{"compound": "orthorhombic Al3Au2N", "space_group": "Cmmm", "method": "ML-r²SCAN", "transverse wave speed c_T [km s⁻¹]": 2.35}